Surrogate-model predictions.

ML-r2SCAN+rVV10 with HSE06 band edges run on B2 TmTl(110)/triclinic In4Sn3O12(001) (remark: this method failed a lab check; 4f levels left out) finished: electron injection barrier = -0.73 eV
ML-r2SCAN+rVV10 with HSE06 band edges run on hexagonal BaAg5(11-21)/cubic Tl2PtCl6(111) (remark: this method failed a lab check) finished: electron injection barrier = 0.33 eV
ML-r2SCAN+rVV10 with HSE06 band edges run on orthorhombic Pd3S(110)/scheelite-type CaWO4(001), coincidence cell 2 (remark: this method failed a lab check) finished: electron injection barrier = 1.36 eV
ML-r2SCAN+rVV10 with HSE06 band edges run on tetragonal TiAl(101)/matlockite-type NdOCl(001) (remark: this method failed a lab check; 4f levels left out) finished: electron injection barrier = 1.67 eV
ML-r2SCAN+rVV10 with HSE06 band edges run on CuAu-type NbIr(101)/trigonal Si3N4(10-10) (remark: this method failed a lab check) finished: electron injection barrier = 3.91 eV
ML-r2SCAN+rVV10 with HSE06 band edges run on cubic LaPt2(100)/cubic LiBr(100) (remark: this method failed a lab check) finished: electron injection barrier = 2.55 eV
ML-r2SCAN+rVV10 with HSE06 band edges run on cubic TaC(100)/tetragonal PtS(101) (remark: this method failed a lab check) finished: electron injection barrier = 0.77 eV
ML-r2SCAN+rVV10 with HSE06 band edges run on body-centered cubic K(100)/orthorhombic CaTiO3(010) (remark: this method failed a lab check) finished: electron injection barrier = 0.06 eV
ML-r2SCAN+rVV10 with HSE06 band edges run on 3C-Ag(111)/wurtz-stannite Cu2MgSiSe4(010) (remark: this method failed a lab check) finished: electron injection barrier = 0.84 eV
ML-r2SCAN+rVV10 with HSE06 band edges run on tetragonal Sn(101)/rhombohedral InF3(0001) (remark: this method failed a lab check) finished: electron injection barrier = 0.97 eV
ML-r2SCAN+rVV10 with HSE06 band edges run on monoclinic TaAs2(20-1)/cubic C(111), coincidence cell 3 (remark: this method failed a lab check) finished: electron injection barrier = 4.10 eV
ML-r2SCAN+rVV10 with HSE06 band edges run on Fm-3m TiN(100) on R3m MoS2(0001) (remark: this method failed a lab check) finished: electron injection barrier = 0.29 eV